# Output of a DFT surrogate (not simulated directly)

Compound; Symmetry; Functional; Longitudinal sound speed [km/s]
MnP2Se6; R3, no. 146; ML-r2SCAN+rVV10; 3.13
In5Te; Cm, no. 8; ML-r2SCAN meta-GGA; 2.72
Ta5Co4P4; I4/m, no. 87; ML-r2SCAN meta-GGA; 5.84
Ba2ScCu2NbO8; I4/mcm, no. 140; ML-r2SCAN meta-GGA; 6.47